Machine-learning estimates, not calculations

| formula | method | remark | work of separation [J/m²] |
|---|---|---|---|
| orthorhombic V3B4(001) deposited on tetragonal Ta2Si(101) | estimated r2SCAN+rVV10 | - | 5.18 |
| tetragonal NbGa3(112) deposited on rhombohedral Y2C(10-14) | estimated r2SCAN+rVV10 | - | 2.34 |
| rhombohedral Ba3V2O8(01-12) deposited on orthorhombic Li2PdO2(001) | estimated r2SCAN+rVV10 | - | 0.84 |
| rhombohedral Bi(0001) deposited on orthorhombic PtSi(101) | estimated r2SCAN+rVV10 | - | 1.09 |
| trigonal Ta2C(10-10) deposited on orthorhombic GeF2(101) | estimated r2SCAN+rVV10 | this method failed a lab check: work of separation | 3.02 |
| cubic Ag(110) deposited on tetragonal V8N(110) | estimated r2SCAN+rVV10 | - | 3.47 |
| orthorhombic SrZrO3(001) deposited on tetragonal PbTiO3(100) | estimated r2SCAN+rVV10 | - | 2.02 |
| monoclinic Pt3Si(110) deposited on hexagonal YGa2(0001) | estimated r2SCAN+rVV10 | - | 3.87 |
| hexagonal Ti(0001) deposited on hexagonal Y5Ge3(0001) | estimated r2SCAN+rVV10 | - | 2.89 |
| hexagonal Zn(10-10) deposited on rhombohedral NaYS2(0001) | estimated r2SCAN+rVV10 | this method failed a lab check: work of separation | 0.44 |
| cubic LiZn(111) deposited on cubic LiGa(100) | estimated r2SCAN+rVV10 | - | 1.45 |
| Mo(110) on MoO3(100) (molybdite structure) | estimated r2SCAN+rVV10 | this method failed a lab check: a work of adhesion's change between two substrates | 2.45 |